Estimated by a model fitted to DFT

Pm-3m Ba3SnO(100) on P6/mmm TaB2(0001)
functional: ML-r2SCAN+rVV10
work of separation W_sep: 2.4 J m-2

Ru(10-10)/TaNi2(110) interface
functional: ML-r2SCAN+rVV10
work of separation W_sep: 5.7 J m-2

Pb(001)/HfGeO4(001)
functional: ML-r2SCAN+rVV10
remark: this method failed a lab check: a work of adhesion's change between two substrates
work of separation W_sep: 0.4 J m-2

P63/mcm Ti5Si3(10-11) on Cmcm Pd3Te2(010)
functional: ML-r2SCAN+rVV10
work of separation W_sep: 3.5 J m-2

TaC(100)/CoAl(100) interface
functional: ML-r2SCAN+rVV10
work of separation W_sep: 4.3 J m-2

SrAg5(10-10)/WSi2(001) interface
functional: ML-r2SCAN+rVV10
work of separation W_sep: 2.1 J m-2

Pm-3m PrMg(110) on I4/mcm Co2B(211)
functional: ML-r2SCAN+rVV10
work of separation W_sep: 3.2 J m-2

CuAu3(111)/BaMg2Sb2(0001) interface
functional: ML-r2SCAN+rVV10
remark: this method failed a lab check: work of separation
work of separation W_sep: 1.3 J m-2